Surrogate-model predictions

Compound & Method & Work per unit area to separate the interface into two free surfaces [J m⁻²] \\
\hline
orthorhombic Co2Si (100)/tetragonal Ta3B2 (100) junction & ML-r2SCAN+rVV10 & 6.2 \\
Pnma SrTa2O6(101) on Pnma CuSbS2(001) & ML-r2SCAN+rVV10 & 0.7 \\